# Output of a DFT surrogate for known or invented materials (not simulated directly)

formula & symmetry & method & static k value \\
\hline
Ga5P3Se2S & Pmm2 & ML-r²SCAN & 10.7 \\